Learned estimates of DFT results (not calculations)

With ML-DFT-r2SCAN, we obtain for trigonal Ti2SrGe4O8 (No. 147) an electron effective mass of 1.26 m₀.

With ML-DFT-r2SCAN, we obtain for trigonal ZrMgN2 (No. 156) a bulk modulus B0 of 166 GPa.